Surrogate-model predictions for known or invented materials (not simulated directly):

cuprous aluminum chloride in P4̄2c, H interstitial by ML-DD-RSH-CAM (remark: further charges may be stable) -> (0/-) charge transition level above the VBM 4.3 eV
junction between GaSb and Ga₀.₂₅Al₀.₇₅As grown on GaSb(001) by ML-HSE06 + SOC (remark: this method failed a lab check) -> Ev(GaSb) - Ev(Ga₀.₂₅Al₀.₇₅As) 0.7 eV
Ba-Rh compound BaRh in R3̄m by ML-r2SCAN+rVV10 -> unscreened plasma frequency 2.6 eV
ZrTe7Se8O32 in P1 by ML-HSE06 (remark: without LO-TO splitting) -> highest-frequency Γ mode without LO–TO splitting 925 cm⁻¹
a-SiO₂/a-HfO₂ heterostructure with a ternary oxide interlayer of 50 cation% Ta and 50 cation% Sn by ML-r2SCAN (remark: a learned potential made the glass; this method failed a lab check; the HfO2 is largely crystalline) -> change in threshold voltage -0.16 V
Mo₂Cr₇V₁₄Al₈O in R3m by ML-r2SCAN -> average linear thermal expansivity at T = 300 K 9 ppm/°C
Pd-Pt-Al compound Pd₂PtAl₆ in Immm, (114) facet by ML-r2SCAN -> workfunction 4.4 eV
Pd (111) deposited on MgSiN₂ (100) by ML-r2SCAN+rVV10 (remark: this method failed a lab check) -> work of separation (WoS) 2.4 J/m2
CsGa5S8 in C2/m, at 300 K by ML-r2SCAN -> κ_lat without phonon-isotope scattering 1.3 W/mK
Ca3Ni7Ag2 in R-3m by ML-r2SCAN -> shear elastic modulus 44 GPa
monolayer antimonene on NbN(100) by ML-r2SCAN+rVV10 with HSE06 band edges (remark: this method failed a lab check) -> barrier height ΦBn 0.5 eV
junction between β-Al₀.₅In₀.₂₅Ga₁.₂₅O₃ and β-Al₁.₅In₀.₂₅Ga₀.₂₅O₃ grown on β-Sc₀.₇₅Ga₁.₂₅O₃(001) by an ML model of a dielectric-dependent hybrid + SOC (remark: this method failed a lab check) -> Ev(β-Al₀.₅In₀.₂₅Ga₁.₂₅O₃) - Ev(β-Al₁.₅In₀.₂₅Ga₀.₂₅O₃) 0.4 eV
Sr₃Pd₂O₇ (strontium palladium oxide) in I4/mmm, (001) facet by ML-RPBE -> RPBE adsorption energy of Cl 0.0 eV
Mn5Fe5Ca2 in Cm, (100) surface by ML-RPBE -> RPBE adsorption energy of C 1.5 eV
Sr2LuTaO6 in P21/c by ML-r2SCAN -> shear elastic modulus 86 GPa
Mg₂BeZn₃As₄ (magnesium beryllium zinc arsenide) in P3̄m1, (0001) facet by ML-RPBE -> RPBE adsorption energy of O 0.5 eV